Crystal	Space group	Functional	Lead of parallel spins over the best other order [meV per magnetic atom]
GdBeAlSiN4	I-4	ML-HSE06 hybrid DFT	-1
Rb2Sr6CrTi4Os3O24	R-3m, no. 166	ML-r²SCAN+U	-77
CoPd2HfO6	C2/c	ML-r²SCAN+U	-4
Ni2CoPdO4	P1, no. 1	ML-r²SCAN+U	-28
Cu3Ti2Nb2O12	R3m	ML-r²SCAN+U	-1
Ir7MoN16	P1, no. 1	ML-r2SCAN meta-GGA	-3
Eu6IO12	R-3, no. 148	ML-r2SCAN meta-GGA	5
Fe4Pt10ZnGe	P2/m, no. 10	ML-r2SCAN meta-GGA	-1
SrCrNiPdP3	P21/m, no. 11	ML-r2SCAN meta-GGA	-24
HgCoMnF6	R3, no. 146	ML-HSE06 hybrid DFT	-11
Ni2ZrO4	Fd-3m, no. 227	ML-r²SCAN+U+rVV10	0
CrV(PO4)2	P1	ML-r²SCAN+U+rVV10	-7